# A fitted model's guesses for real and hypothetical materials (not first-principles results)

- In₀.₃₇₅Ga₀.₆₂₅As–GaAs₀.₆₈₇₅P₀.₃₁₂₅ heterointerface on a (001) GaAs substrate: ML-HSE06 + spin-orbit coupling (remark: this method failed a lab check) barrier height for holes going from In₀.₃₇₅Ga₀.₆₂₅As to GaAs₀.₆₈₇₅P₀.₃₁₂₅ 0.24 eV
- In₀.₅Ga₀.₅As–Hg₀.₃₇₅Zn₀.₆₂₅Se heterointerface on a (001) InAs₀.₁₈₇₅P₀.₈₁₂₅ substrate: ML-HSE06 + spin-orbit coupling (remark: this method failed a lab check) barrier height for holes going from In₀.₅Ga₀.₅As to Hg₀.₃₇₅Zn₀.₆₂₅Se 0.49 eV
- Hg₀.₃₇₅Zn₀.₆₂₅S₀.₆₂₅Se₀.₃₇₅–Zn₀.₂₅Cd₀.₁₈₇₅Mg₀.₅₆₂₅S heterointerface on a (001) ZnTe substrate: ML-HSE06 + spin-orbit coupling (remark: this method failed a lab check) barrier height for holes going from Hg₀.₃₇₅Zn₀.₆₂₅S₀.₆₂₅Se₀.₃₇₅ to Zn₀.₂₅Cd₀.₁₈₇₅Mg₀.₅₆₂₅S 0.86 eV
- AlAs₀.₅₆₂₅P₀.₄₃₇₅–In₀.₅Al₀.₅P heterointerface on a (001) AlAs substrate: ML-HSE06 + spin-orbit coupling (remark: this method failed a lab check) barrier height for holes going from AlAs₀.₅₆₂₅P₀.₄₃₇₅ to In₀.₅Al₀.₅P 0.09 eV
- GaAs₀.₁₂₅Sb₀.₈₇₅–Al₀.₆₈₇₅Ga₀.₃₁₂₅As₀.₄₃₇₅Sb₀.₅₆₂₅ heterointerface on a (001) InAs substrate: ML-HSE06 + spin-orbit coupling (remark: this method failed a lab check) barrier height for holes going from GaAs₀.₁₂₅Sb₀.₈₇₅ to Al₀.₆₈₇₅Ga₀.₃₁₂₅As₀.₄₃₇₅Sb₀.₅₆₂₅ 0.41 eV
- Al₀.₆₂₅Ga₀.₃₇₅As–AlN heterointerface on a (001) GaAs substrate: ML-HSE06 + spin-orbit coupling (remark: this method failed a lab check) barrier height for holes going from Al₀.₆₂₅Ga₀.₃₇₅As to AlN 1.50 eV
- In₀.₃₁₂₅Al₀.₁₈₇₅Ga₀.₅Sb–GaSb heterointerface on a (001) GaSb substrate: ML-HSE06 + spin-orbit coupling (remark: this method failed a lab check) barrier height for holes going from In₀.₃₁₂₅Al₀.₁₈₇₅Ga₀.₅Sb to GaSb 0.02 eV
- Si₀.₁₅₆₂₅Ge₀.₈₄₃₇₅–Si₀.₇₅Ge₀.₂₅ heterointerface on a (001) Ge substrate: ML-HSE06 + spin-orbit coupling (remark: this method failed a lab check) barrier height for holes going from Si₀.₁₅₆₂₅Ge₀.₈₄₃₇₅ to Si₀.₇₅Ge₀.₂₅ 0.30 eV
- In₀.₁₂₅Al₀.₅Ga₀.₃₇₅As₀.₂₅Sb₀.₇₅–In₀.₃₇₅Al₀.₆₂₅As₀.₁₈₇₅Sb₀.₈₁₂₅ heterointerface on a (110) InP₀.₈₁₂₅Sb₀.₁₈₇₅ substrate: ML-HSE06 + spin-orbit coupling (remark: this method failed a lab check) barrier height for holes going from In₀.₁₂₅Al₀.₅Ga₀.₃₇₅As₀.₂₅Sb₀.₇₅ to In₀.₃₇₅Al₀.₆₂₅As₀.₁₈₇₅Sb₀.₈₁₂₅ -0.11 eV
- In₀.₂₅Ga₀.₇₅P–Al₀.₁₂₅Ga₀.₈₇₅Sb heterointerface on a (001) Al₀.₈₁₂₅Ga₀.₁₈₇₅P substrate: ML-HSE06 + spin-orbit coupling (remark: this method failed a lab check) barrier height for holes going from In₀.₂₅Ga₀.₇₅P to Al₀.₁₂₅Ga₀.₈₇₅Sb -1.64 eV
- Zn0.375Cd0.625Se/Hg0.25Mg0.75S0.75Te0.25 on In0.8125Al0.1875As(001): ML-HSE06 + spin-orbit coupling (remark: this method failed a lab check) barrier height for holes going from Zn₀.₃₇₅Cd₀.₆₂₅Se to Hg₀.₂₅Mg₀.₇₅S₀.₇₅Te₀.₂₅ 0.10 eV
- Si0.21875Ge0.78125/AlAs0.8125P0.125Sb0.0625 on Si0.65625Ge0.34375(001): ML-HSE06 + spin-orbit coupling (remark: this method failed a lab check) barrier height for holes going from Si₀.₂₁₈₇₅Ge₀.₇₈₁₂₅ to AlAs₀.₈₁₂₅P₀.₁₂₅Sb₀.₀₆₂₅ 0.86 eV
- In0.375Ga0.625As/In0.25Al0.75As0.25P0.75 on GaP(110): ML-HSE06 + spin-orbit coupling (remark: this method failed a lab check) barrier height for holes going from In₀.₃₇₅Ga₀.₆₂₅As to In₀.₂₅Al₀.₇₅As₀.₂₅P₀.₇₅ 1.00 eV
- Zn₀.₃₁₂₅Cd₀.₆₈₇₅Te–Zn₀.₈₁₂₅Cd₀.₁₈₇₅Te heterointerface on a (001) Hg₀.₆₈₇₅Cd₀.₃₁₂₅Se substrate: ML-HSE06 + spin-orbit coupling (remark: this method failed a lab check) barrier height for holes going from Zn₀.₃₁₂₅Cd₀.₆₈₇₅Te to Zn₀.₈₁₂₅Cd₀.₁₈₇₅Te 0.08 eV
- In0.25Al0.125Ga0.625As/Al0.5Ga0.5As0.5Sb0.5 on GaSb(001): ML-HSE06 + spin-orbit coupling (remark: this method failed a lab check) barrier height for holes going from In₀.₂₅Al₀.₁₂₅Ga₀.₆₂₅As to Al₀.₅Ga₀.₅As₀.₅Sb₀.₅ -0.02 eV
- CdTe–Hg₀.₁₂₅Cd₀.₈₇₅Te heterointerface on a (001) MgTe substrate: ML-HSE06 + spin-orbit coupling (remark: this method failed a lab check) barrier height for holes going from CdTe to Hg₀.₁₂₅Cd₀.₈₇₅Te -0.08 eV
- Al₀.₉₃₇₅Ga₀.₀₆₂₅As–Al₀.₂₅Ga₀.₇₅As heterointerface on a (001) In₀.₅₆₂₅Ga₀.₄₃₇₅P substrate: ML-HSE06 + spin-orbit coupling (remark: this method failed a lab check) barrier height for holes going from Al₀.₉₃₇₅Ga₀.₀₆₂₅As to Al₀.₂₅Ga₀.₇₅As -0.41 eV
- In₀.₅Ga₀.₅As₀.₉₃₇₅Sb₀.₀₆₂₅–In₀.₀₆₂₅Al₀.₉₃₇₅As heterointerface on a (001) InP substrate: ML-HSE06 + spin-orbit coupling (remark: this method failed a lab check) barrier height for holes going from In₀.₅Ga₀.₅As₀.₉₃₇₅Sb₀.₀₆₂₅ to In₀.₀₆₂₅Al₀.₉₃₇₅As 0.45 eV
- In₀.₇₅Al₀.₂₅As–Al₀.₁₈₇₅Ga₀.₈₁₂₅As₀.₁₂₅Sb₀.₈₇₅ heterointerface on a (001) GaAs substrate: ML-HSE06 + spin-orbit coupling (remark: this method failed a lab check) barrier height for holes going from In₀.₇₅Al₀.₂₅As to Al₀.₁₈₇₅Ga₀.₈₁₂₅As₀.₁₂₅Sb₀.₈₇₅ -0.82 eV
- GaAs₀.₂₅P₀.₇₅–ZnS heterointerface on a (110) Ge substrate: ML-HSE06 + spin-orbit coupling (remark: this method failed a lab check) barrier height for holes going from GaAs₀.₂₅P₀.₇₅ to ZnS 1.17 eV
- InP/In0.625Al0.375As0.5625P0.4375 on Zn0.0625Cd0.9375Se(110): ML-HSE06 + spin-orbit coupling (remark: this method failed a lab check) barrier height for holes going from InP to In₀.₆₂₅Al₀.₃₇₅As₀.₅₆₂₅P₀.₄₃₇₅ -0.11 eV
- Si0.65625Ge0.34375/Si0.8125Ge0.1875 on Si(001): ML-HSE06 + spin-orbit coupling (remark: this method failed a lab check) barrier height for holes going from Si₀.₆₅₆₂₅Ge₀.₃₄₃₇₅ to Si₀.₈₁₂₅Ge₀.₁₈₇₅ 0.17 eV
- CdTe–Al₀.₂₅Ga₀.₇₅Sb heterointerface on a (001) GaSb substrate: ML-HSE06 + spin-orbit coupling (remark: this method failed a lab check) barrier height for holes going from CdTe to Al₀.₂₅Ga₀.₇₅Sb -0.45 eV
- InAs₀.₁₂₅P₀.₈₇₅–In₀.₅₆₂₅Al₀.₂₅Ga₀.₁₈₇₅As heterointerface on a (001) InP substrate: ML-HSE06 + spin-orbit coupling (remark: this method failed a lab check) barrier height for holes going from InAs₀.₁₂₅P₀.₈₇₅ to In₀.₅₆₂₅Al₀.₂₅Ga₀.₁₈₇₅As -0.24 eV